## Ba–In–Te glass (16 at.% Ba, 7 at.% In and 77 at.% Te)
ML-r2SCAN+rVV10 results
remark: a learned potential made the glass
density: 5.59 g/cm³

## Ge–Se–S glass (5 at.% Ge, 21 at.% Se and 74 at.% S)
ML-r2SCAN+rVV10 results
remark: a learned potential made the glass
density: 2.57 g/cm³

## Zr–As–Sb–Se glass (5 at.% Zr, 6 at.% As, 5 at.% Sb and 84 at.% Se)
ML-r2SCAN+rVV10 results
remark: a learned potential made the glass
density: 4.45 g/cm³

## Ga–Ge–Se glass (25 at.% Ga, 15 at.% Ge and 60 at.% Se)
ML-r2SCAN+rVV10 results
remark: a learned potential made the glass
density: 4.56 g/cm³

## W–Si–C glass (5 at.% W, 68 at.% Si and 27 at.% C)
ML-r2SCAN meta-GGA results
remark: a learned potential made the glass
density: 4.56 g/cm³

## Fe–B–P glass (73 at.% Fe, 13 at.% B and 14 at.% P)
ML-r2SCAN meta-GGA results
remark: a learned potential made the glass
density: 7.05 g/cm³

## amorphous In61Sn25B14 oxide
ML-r2SCAN+rVV10 results
remark: a learned potential made the glass
density: 6.38 g/cm³

## Mo–Zn–Ge–B glass (36 at.% Mo, 25 at.% Zn, 16 at.% Ge and 23 at.% B)
ML-r2SCAN meta-GGA results
remark: a learned potential made the glass
density: 7.88 g/cm³

## aluminum hafnium silicon zirconium oxide glass (Hf/(Al+Hf+Si+Zr) = 0.31, Si/(Al+Hf+Si+Zr) = 0.2, Zr/(Al+Hf+Si+Zr) = 0.17)
ML-r2SCAN+rVV10 results
remark: a learned potential made the glass
density: 5.53 g/cm³

## Zr–Ti–B glass (78 at.% Zr, 14 at.% Ti and 8 at.% B)
ML-r2SCAN meta-GGA results
remark: a learned potential made the glass
density: 6.19 g/cm³

## hafnium zirconium aluminum oxide glass (Zr/(Hf+Zr+Al) = 0.19, Al/(Hf+Zr+Al) = 0.09)
ML-r2SCAN+rVV10 results
remark: a learned potential made the glass
density: 8.32 g/cm³

## AlLaBaON glass (34 at.% Al, 5.7 at.% La, 4.4 at.% Ba, 39.7 at.% O and 16.2 at.% N)
ML-r2SCAN+rVV10 results
remark: a learned potential made the glass
density: 3.99 g/cm³